Estimated by a model fitted to DFT

Formula & Method & Remark & Work of separation [J/m²] \\
\hline
Cu$_{2}$SnTe$_{3}$(010)/CuAlTe$_{2}$(110) interface & surrogate r2SCAN+rVV10 & this method failed a lab check: work of separation & 0.93 \\